Rough figures, taken from calculations and perturbed at random.

Checked the approximate HSE06 pair binding energy for p-type limit, E_F = E_v (isolated defects minus complex) for the lithium–tin complex (Li_i–Sn_Si) in alpha-quartz SiO2 (P3_221, no. 154) and got -0.04 eV.
Within approximate PBE0, the pair binding energy for (N_O–H_i)⁰ from N_O⁻ + H_i⁺ (isolated defects minus complex) for N on O's site next to interstitial H in Si2N2O (Cmc21) comes to 3.02 eV.
For Ga on Ge's site next to a vacancy of Ge in diamond-cubic Ge (Fd-3m), approximate HSE06 gives the pair binding energy for (Ga_Ge–V_Ge)⁻ from Ga_Ge⁻ + V_Ge⁰ (isolated defects minus complex) as 0.30 eV.
With approximate r²SCAN, the pair binding energy for (Fe_Ti–V_O)³⁺ from Fe_Ti⁺ + V_O²⁺ (isolated defects minus complex) for the vacancy–iron complex (V_O–Fe_Ti) in tetragonal SrTiO3 (I4/mcm, no. 140) (remark: sensitive to the host's soft mode; the perfect host can distort, which the reference lacks) is about -0.5 eV.
We consider the strontium–gallium complex (Sr_Zr–Ga_Zr) in monoclinic ZrO2 (P2_1/c, no. 14) (remark: the host may rearrange around Ga_Zr–Sr_Zr(-1); the host may rearrange around Sr_Zr(0)), for which the approximate HSE06 pair binding energy for (Ga_Zr–Sr_Zr)⁻ from Ga_Zr⁻ + Sr_Zr⁰ (isolated defects minus complex) is 1.67 eV.
We consider C on O's site next to Si on Hf's site in HfZrO4 (Pc, an ordered alloy) (remark: the host may rearrange around C_O–Si_Hf(+6); C_O–Si_Hf(+6) may not be converged; the host may rearrange around C_O(+6); C_O(+6) may not be converged), for which the approximate PBE0 pair binding energy for (C_O–Si_Hf)⁶⁺ from C_O⁶⁺ + Si_Hf⁰ (isolated defects minus complex) is about 2.94 eV.
The entry for the titanium–tin complex (Ti_Ga–Sn_Ga) in monoclinic Ga2O3 records the approximate HSE06 pair binding energy for (Sn_Ga–Ti_Ga)²⁺ from Sn_Ga⁺ + Ti_Ga⁺ (isolated defects minus complex) as about -0.2 eV.
For the tantalum–aluminum complex (Ta_Hf–Al_Zr) in HfZrO4 (Pc, no. 7, an ordered alloy) (remark: the host may rearrange around Al_Zr–Ta_Hf(+2); the host may rearrange around Al_Zr(+1)), we find the approximate PBE0 pair binding energy for (Al_Zr–Ta_Hf)²⁺ from Al_Zr⁺ + Ta_Hf⁺ (isolated defects minus complex) to be about 0.52 eV.
The pair binding energy for (F_O–Ti_Zr)⁺ from F_O⁺ + Ti_Zr⁰ (isolated defects minus complex) obtained with approximate r²SCAN for F on O's site next to Ti on Zr's site in monoclinic ZrO2 (P21/c) is about -0.09 eV.
Approximate HSE06 puts the pair binding energy for (F_S–V_S)⁻ from F_S⁰ + V_S⁻ (isolated defects minus complex) for F on S's site next to a vacancy of S in 2H-MoS2 (P63/mmc) at 0.0 eV.
At the approximate HSE06 level, the pair binding energy for n-type limit, E_F = E_c (isolated defects minus complex) for Ag on Cd's site next to interstitial H in zinc-blende CdTe (F-43m) is 0.17 eV.
Going by approximate HSE06, the pair binding energy for (F_O–Ti_Hf)⁺ from F_O⁺ + Ti_Hf⁰ (isolated defects minus complex) for the titanium–fluorine complex (Ti_Hf–F_O) in monoclinic HfO2 (P2_1/c, no. 14) should be about 0.3 eV.
Note on Li on Ga's site next to N on O's site in beta-Ga2O3 (C2/m) (remark: Li_Ga–N_O(+5) has rearranged away from the named sites; the host may rearrange around Li_Ga–N_O(+5); Li_Ga–N_O(+5) may not be converged): pair binding energy for (Li_Ga–N_O)⁵⁺ from Li_Ga⁺ + N_O⁴⁺ (isolated defects minus complex) with approximate r²SCAN is 3.37 eV.
